Estimated by a model fitted to DFT

- 2H-WSe2 [P6_3/mmc, hexagonal], complex of hafnium on the tungsten site and cadmium on the tungsten site: surrogate HSE06 binding energy (positive if they attract) (Cd_W(0) + Hf_W(0) → Cd_W–Hf_W(0)) 0.61 eV
- h-BN [P63/mmc], C on B's site next to interstitial Li: estimated HSE06 (remark: shallow levels aren't counted) transition level above valence band (+2/+1) 2.16 eV
- HfSiO4 [I4_1/amd, tetragonal], nitrogen diffusing interstitially, zircon-type, q = +1: ML-predicted r2SCAN migration barrier 1.87 eV
- ZnGaInO4 [P2/m, monoclinic], complex of sodium on the indium site and germanium on the zinc site, ordered alloy structure: estimated HSE06 binding energy (positive if they attract) (Fermi level at mid-gap) 1.34 eV
- β-Si3N4, complex of tin on the silicon site and carbon on the nitrogen site: ML-estimated HSE06 (remark: shallow levels aren't counted) transition level above valence band (+1/0) 1.29 eV
- tetragonal rutile SnO2, complex of zirconium on the tin site and magnesium on the tin site: ML-HSE06 binding energy (positive if they attract) (between neutral defects) 0.56 eV
- zinc-blende GaAs [F-43m, cubic], complex of manganese in an interstitial position and zinc on the gallium site: ML-HSE06 (remark: shallow levels aren't counted) transition level above valence band (0/-1) 1.23 eV
- ZrHfO4 [Pc, monoclinic], complex of fluorine on the oxygen site and bromine on the oxygen site, ordered alloy structure: ML-HSE06 (remark: shallow levels aren't counted) transition level above valence band (+4/+2) 0.62 eV
- Si2N2O [Cmc2_1, orthorhombic], complex of an oxygen-on-nitrogen antisite and calcium on the silicon site: ML-predicted HSE06 (remark: shallow levels aren't counted) transition level above valence band (+1/0) 0.89 eV
- 4H-SiC, complex of strontium on the carbon site and sulfur on the carbon site: estimated HSE06 binding energy (positive if they attract) (S_C(+2) + Sr_C(0) → S_C–Sr_C(+2)) 0.65 eV
- zinc-blende SiGe, complex of zinc on the germanium site and boron on the silicon site, ordered alloy structure: surrogate HSE06 (remark: shallow levels aren't counted) transition level above valence band (-1/-2) 0.2 eV
- wurtzite GaN [P6_3mc, hexagonal], complex of the nitrogen vacancy and yttrium on the gallium site: ML-predicted HSE06 binding energy (positive if they attract) (Y_Ga(0) + v_N(-1) → Y_Ga–v_N(-1)) 0.94 eV